Surrogate-model predictions

3C-SiC (F$\bar{4}$3m), sulfur–nickel complex (S$_{\mathrm{C}}$–Ni$_{\mathrm{i}}$) / ML-HSE06 (remark: shallow levels aren't counted) / transition level ε(1+/2+) measured from the VBM: 2.09 eV